Machine-learning estimates, not calculations

Calculations on interstitial Be next to interstitial Fe in zinc-blende GaAs (F-43m) with ML-predicted hybrid DFT (HSE06) yield a binding energy (positive if they attract) (Be_i(+2) + Fe_i(0) → Be_i–Fe_i(+2)) of 0.25 eV.
With ML-estimated hybrid DFT (HSE06), we obtain for a complex of Ga on the N site and a vacant N site (Ga_N–Vac_N) in wurtzite gallium(III) nitride a binding energy (positive if they attract) (Ga_N(+2) + v_N(+1) → Ga_N–v_N(+3)) of 0.08 eV.